Hf5Si3/β-Ga2O3(010) metal-semiconductor junction
functional: ML-r2SCAN with HSE06 band edges
remark: this method failed a lab check
p-SBH: 4.08 eV